{"compound": "Dy5W(BO3)6", "space_group": "P-1", "method": "ML-r²SCAN", "electron effective mass for density of states calculations [m_0]": 5}
{"compound": "monoclinic PdFe2KBr8", "space_group": "Cm", "method": "ML-r²SCAN+U+rVV10", "electron effective mass for density of states calculations [m_0]": 5}